A fitted model's guesses for real and hypothetical materials (not calculations)

Task: estimate the ML-r²SCAN result for Zn3Cd on amorphous ZrO2 (remark: a learned potential made the glass; this method failed a lab check).
Answer: effective work function 3.86 eV

Task: estimate the ML-r²SCAN result for Pd3Ti on amorphous SiO2 (remark: a learned potential made the glass; this method failed a lab check).
Answer: effective work function 4.35 eV

Q: What does ML-r²SCAN give for Co3Ir on top of a-ZrO2 (remark: a learned potential made the glass; this method failed a lab check)?
A: The effective work function is 4.52 eV.

Q: What does ML-r²SCAN give for Al3Mg on top of a-HfO2 (remark: a learned potential made the glass; this method failed a lab check)?
A: The effective work function is 3.36 eV.

Q: What does ML-r²SCAN give for Ti3Rh on top of a-SiO2 (remark: a learned potential made the glass; this method failed a lab check)?
A: The effective work function is 3.78 eV.

Task: estimate the ML-r²SCAN result for crystalline TaZrC2 on top of a-ZrO2 (remark: a learned potential made the glass; this method failed a lab check).
Answer: effective work function 3.87 eV

Q: What does ML-r²SCAN give for CoMn on top of a-SiO2 (remark: a learned potential made the glass; this method failed a lab check)?
A: The effective work function is 4.22 eV.

Task: estimate the ML-r²SCAN result for Pt3Al on amorphous ZrO2 with 7 O/nm² between them (remark: a learned potential made the glass; this method failed a lab check).
Answer: effective work function 5.61 eV

Q: What does ML-r²SCAN give for MnSn on top of a-HfO2 (remark: a learned potential made the glass; this method failed a lab check)?
A: The effective work function is 4.41 eV.

Q: What does ML-r²SCAN give for Sb3Tl on top of a-Al2O3 (remark: a learned potential made the glass; this method failed a lab check)?
A: The effective work function is 4.21 eV.

Task: estimate the ML-r²SCAN result for crystalline V3ZrC4 on top of a-HfO2 (remark: a learned potential made the glass; this method failed a lab check).
Answer: effective work function 4.37 eV

Q: What does ML-r²SCAN give for HfPd on top of a-HfO2 (remark: a learned potential made the glass; this method failed a lab check)?
A: The effective work function is 3.59 eV.

Task: estimate the ML-r²SCAN result for largely disordered Ba3Nb on top of a-SiO2 (remark: a learned potential made the glass; this method failed a lab check).
Answer: effective work function 2.79 eV

Q: What does ML-r²SCAN give for TlIr on amorphous Al2O3 with 2 O/nm² between them (remark: a learned potential made the glass; this method failed a lab check)?
A: The effective work function is 4.53 eV.

Q: What does ML-r²SCAN give for crystalline Pd3Ir on amorphous HfO2 with 2 O/nm² between them (remark: a learned potential made the glass; this method failed a lab check)?
A: The effective work function is 5.49 eV.

Task: estimate the ML-r²SCAN result for largely disordered YCd on top of a-HfO2, with 7 interfacial O atoms per nm² (remark: a learned potential made the glass; this method failed a lab check).
Answer: effective work function 3.52 eV